Estimated by a model fitted to DFT

When a C_Si substitution paired with Zr at a Si site in β-Si3N4 (P63/m) is calculated with ML-estimated HSE06 (remark: shallow levels aren't counted), the -1/-2 level, VBM-referenced is 3.86 eV.
We ran ML-predicted HSE06 on lanthanum on the zirconium site beside barium at a zirconium site in monoclinic ZrO2 (remark: shallow levels aren't counted) and found that its ε(-1/-3) referenced to the valence band edge is 1.87 eV.
We ran surrogate HSE06 on Ti on Al's site next to interstitial Be in 2H-AlN (remark: shallow levels aren't counted) and found that its (+3/+2) level measured from the valence band maximum is 2.03 eV.
When the nearest-neighbour pair of O at a site normally held by C and substitutional Sn on the Si site in 4H-SiC is calculated with estimated HSE06 (remark: shallow levels aren't counted), the transition level above valence band (+1/0) is 1.96 eV.
When a single S vacancy immediately neighbouring a single Te atom replacing S in zinc-blende ZnS is calculated with ML-HSE06 (remark: shallow levels aren't counted), the (0/-1) level measured from the valence band maximum is 3.03 eV.
When the first-neighbour pair formed by a single Fe interstitial and the F interstitial in zinc-blende CdTe is calculated with ML-HSE06 (remark: shallow levels aren't counted), the transition level for +1/0 relative to the VBM is 0.67 eV.
When the Al-on-Y substitution next to the C-on-O substitution in bixbyite Y2O3 is calculated with ML-estimated HSE06 (remark: shallow levels aren't counted), the energy of the +2/+1 transition above the valence band top is 3.41 eV.
When one S atom in place of a host O atom adjacent to the N-on-O substitution in bixbyite Sc2O3 is calculated with surrogate HSE06 (remark: shallow levels aren't counted), the transition level above valence band (+1/-1) is 2.9 eV.
We ran ML-predicted HSE06 on the W vacancy beside Hf in place of one W atom in 2H-WS2 (P63/mmc) (remark: shallow levels aren't counted) and found that its ε(0/-1) − E_V is 0.07 eV.
We ran ML-HSE06 on Si on In's site next to interstitial O in InGaZnO4 (P2/m) (an ordered alloy) (remark: shallow levels aren't counted) and found that its +1/-1 thermodynamic level (from VBM) is 2.4 eV.
We ran estimated HSE06 on Hf on the Mg sublattice next to the Na_Mg substitutional defect in rock-salt MgO (remark: shallow levels aren't counted) and found that its +1/0 level, VBM-referenced is 5.67 eV.
When C in place of one O atom paired with a vacancy on the O site in rutile SnO2 is calculated with ML-estimated HSE06 (remark: shallow levels aren't counted), the +8/+6 charge-state transition energy above the VBM is 0.34 eV.
We ran surrogate HSE06 on a nearest-neighbor pair of substitutional P on the O sublattice and Hf in place of one Al atom in alpha-Al2O3 (R-3c) (remark: shallow levels aren't counted) and found that its transition level for 0/-1 relative to the VBM is 7.19 eV.
When substitutional Nb on the In site next to C occupying one O site in bixbyite In2O3 is calculated with estimated HSE06 (remark: shallow levels aren't counted), the transition level for +2/0 relative to the VBM is 2.36 eV.
We ran ML-HSE06 on O at a site normally held by N with an extra Ni atom between lattice sites as its nearest neighbour in cubic BN (remark: shallow levels aren't counted) and found that its transition level above valence band (0/-1) is 4.43 eV.
We ran estimated HSE06 on the Ge_Zn-Y_Zn pair in wurtzite ZnO (remark: shallow levels aren't counted) and found that its +3/+1 thermodynamic level (from VBM) is 1.91 eV.
We ran ML-predicted HSE06 on one Cu atom in place of a host Ga atom and a single Cl interstitial on neighbouring sites in zinc-blende GaAs (remark: shallow levels aren't counted) and found that its E(+1/0) − E_VBM is 0.03 eV.
We ran ML-estimated HSE06 on Ta on Hf's site next to interstitial Mn in HfZrO4 (Pc) (an ordered alloy) (remark: shallow levels aren't counted) and found that its location of ε(-1/-2) above the valence band edge is 5 eV.
We ran ML-estimated HSE06 on N on the O sublattice as a nearest neighbour of Si on the O sublattice in monoclinic HfO2 (P21/c) (remark: shallow levels aren't counted) and found that its transition level for +5/+3 relative to the VBM is 2.17 eV.
When Mo on the Si site next to a missing Si atom in orthorhombic Si2N2O is calculated with ML-estimated HSE06 (remark: shallow levels aren't counted), the ε(0/-1) − E_V is 2.56 eV.
When the Be-on-La substitution immediately neighbouring In occupying one Al site in rhombohedral LaAlO3 is calculated with estimated HSE06 (remark: shallow levels aren't counted), the E(+1/0) − E_VBM is 0.65 eV.
When a Mo_La substitution beside a Cl_O substitution in hexagonal La2O3 is calculated with estimated HSE06 (remark: shallow levels aren't counted), the position of the +4/+3 level above the VBM is 2.18 eV.
We ran surrogate HSE06 on Mg occupying one Hf site adjacent to the Al-on-Hf substitution in hafnon, HfSiO4 (remark: shallow levels aren't counted) and found that its transition level above valence band (-1/-2) is 1.6 eV.
We ran ML-HSE06 on N on O's site next to Te on O's site in β-Ga2O3 (C2/m) (remark: shallow levels aren't counted) and found that its +5/+4 ionization level above the VBM is 0.52 eV.
When a single Ag atom replacing Si directly beside the Sb_Si substitutional defect in SiGe, ordered as zinc blende (the real alloy is random) is calculated with estimated HSE06 (remark: shallow levels aren't counted), the transition level above valence band (+1/0) is 0.18 eV.
When the Re_W-Si_Se complex in bulk 2H-WSe2 is calculated with ML-HSE06 (remark: shallow levels aren't counted), the +1/0 thermodynamic level (from VBM) is 0.08 eV.
When the Hf_Si-S_O complex in zircon, ZrSiO4 is calculated with ML-estimated HSE06 (remark: shallow levels aren't counted), the transition level above valence band (+5/+4) is 0.24 eV.
We ran surrogate HSE06 on the Cl_i-F_i pair in quartz-type GeO2 (remark: shallow levels aren't counted) and found that its transition level for +1/0 relative to the VBM is 0.8 eV.
When N substituting for O next to the Ge_Ce substitutional defect in cubic CeO2 is calculated with estimated HSE06 (remark: shallow levels aren't counted), the transition level above valence band (+5/+4) is 1.23 eV.
We ran ML-predicted HSE06 on the nearest-neighbour pair of the Ge_Ti substitutional defect and Y occupying one Ti site in anatase TiO2 (I41/amd) (remark: shallow levels aren't counted) and found that its transition level for 0/-1 relative to the VBM is 1.04 eV.
When the 1NN complex of the Fe_i defect with an interstitial Co atom in diamond cubic Si is calculated with estimated HSE06 (remark: shallow levels aren't counted), the transition level above valence band (+2/+1) is 0.27 eV.
When Mn on the Mo sublattice next to an extra C atom between lattice sites in bulk 2H-MoS2 is calculated with ML-HSE06 (remark: shallow levels aren't counted), the (0/-1) level measured from the valence band maximum is 1.19 eV.